A fitted model's guesses (not calculations).

ML-HSE06 hybrid DFT run on orthorhombic Ga4RaO7 (Pmn2_1), tin atom occupying an oxygen lattice site (Sn(O)) (remark: further charges may be stable) finished: (+1/0) donor level above the valence band = 3.17 eV